Surrogate-model predictions

Calculations on P6/mmm TaB2(10-11) on C2/c Ba2ZnO3(001) with surrogate r²SCAN+rVV10 (remark: this method failed a lab check: work of separation) yield a work of interfacial separation of 1.2 J/m².
With surrogate r²SCAN+rVV10, we obtain for Pnma PtSi(101) on Cc Cu2GeSe3(010) (remark: this method failed a lab check: work of separation) a work of interfacial separation of 1.5 J/m².